Output of a DFT surrogate for real and hypothetical materials (not simulated directly).

According to an ML model of a learned potential, a-Si₀.₇₈Al₀.₂₂OxNy (N/(N+O) = 0.2) has a density of 2.51 g/cc. At the ML-r2SCAN, quasi-harmonic to first order level, Ni₂La₉ [P2₁/c] shows an average linear CTE at room temperature (r2SCAN) of 11.1 ppm/K. At the ML-r2SCAN meta-GGA level, a (101)-oriented surface of La₂HfN₂S₂ [I4₁/acd] (from the bulk band edges) shows an IP of 4.13 eV. According to ML-r2SCAN meta-GGA, Si(110) contacted by TiNi₃, with segregated Li has an interface energy per unit area of 0.28 J m-2. At the ML-r2SCAN meta-GGA level, a-H₂₃Ta₇₇ (ρ = 2.134 g/cm³) (remark: a learned potential made the glass) shows a DC dielectric constant of 17.3. At the ML-r2SCAN meta-GGA level, Gd₃CdAlS₇ [P6₃] shows an average electron effective mass of 3.9 m_e. According to ML-HSE06 + spin-orbit coupling, the AlAs/AlGaAs (Al content 31.25%) heterojunction, strained to GaSb (110) (remark: this method failed a lab check) has a conduction band offset (Al₀.₃₁₂₅Ga₀.₆₈₇₅As relative to AlAs) of -0.48 eV. According to ML-r2SCAN+U, CoFeIn2O6 [C2/c] (remark: without LO-TO splitting) has a highest phonon wavenumber at q = 0 (without LO–TO splitting) of 678 1/cm. At the ML-r2SCAN meta-GGA level, the (10-12) surface of BaGdZn2Ge2 [P63/mmc] shows a work function Φ of 3.35 eV. At the ML-r2SCAN+rVV10 level, Hg4GeTe5 [P21] shows an average electron effective mass of 0.142 m_e. According to ML-r2SCAN meta-GGA, V₂As₂₄O₄₁ [P222] has a hole eff. mass of 5.5 m_e. According to ML-r2SCAN meta-GGA, the (201) surface of MgRu2B2 [P4/mbm] has a surface energy σ of 2.10 J m-2. According to ML-r2SCAN with HSE06 band edges, PdIn on AlP(001) (remark: this method failed a lab check) has an n-type Schottky barrier of 0.89 eV. According to ML-r2SCAN meta-GGA, Ru₂RhGe₃ [P2₁2₁2₁] has a predicted energy gap of 0.00 eV. At the ML-r2SCAN+rVV10 level, Rb₄CeO₄ [C2/m] shows a hole eff. mass of 4.8 m_e. At the ML-r2SCAN+rVV10 level, Y₃Mg₂VS₈ [R3̄m] shows an average electron effective mass of 2.9 m_e.